Learned estimates of DFT results

Crystal & Space group & Method & Plasma frequency [eV] \\
\hline
Y3ZnCo8 & R3m & ML-r2SCAN & 2.93 \\
orthorhombic Si3 Zr1 & No. 63 & ML-r2SCAN & 3.97 \\